Machine-learning estimates, not calculations

| compound | method | remark | ideal work of separation [J/m2] |
|---|---|---|---|
| fluorite-type PtIn2(111)/hexagonal TaB2(10-11) | surrogate r2SCAN+rVV10 | - | 1.61 |
| rock-salt NdSb(100)/zinc-blende ZnTe(100) | surrogate r2SCAN+rVV10 | this method failed a lab check: work of separation | 0.92 |
| orthorhombic Ir3Si4(100)/hexagonal LaGa2(0001) | surrogate r2SCAN+rVV10 | - | 3.02 |
| hexagonal Zn(0001)/monoclinic HfO2(10-1) | surrogate r2SCAN+rVV10 | this method failed a lab check: work of separation | 0.79 |
| Fm-3m TiC(100) on Pm-3m MgPd(111) | surrogate r2SCAN+rVV10 | - | 2.09 |
| α2-Ti3Al(20-21)/orthorhombic Pd2B(101) | surrogate r2SCAN+rVV10 | - | 4.13 |
| cubic LaRh2(111)/delafossite PtCoO2(0001) | surrogate r2SCAN+rVV10 | - | 4.41 |
| cubic ScPt3(111)/rhombohedral CaPdF6(01-12) | surrogate r2SCAN+rVV10 | this method failed a lab check: work of separation | 2.59 |
| cubic AuZn(111)/orthorhombic InS(010) | surrogate r2SCAN+rVV10 | this method failed a lab check: work of separation | 1.14 |
| SrF2(111) (fluorite type)/CuAu(101) interface | surrogate r2SCAN+rVV10 | this method failed a lab check: a work of adhesion's change between two substrates | 0.46 |
| orthorhombic YGe3(001)/orthorhombic CsO(011) | surrogate r2SCAN+rVV10 | this method failed a lab check: work of separation | 0.4 |
| orthorhombic RbO(011)/cubic KBr(100) | surrogate r2SCAN+rVV10 | - | 0.23 |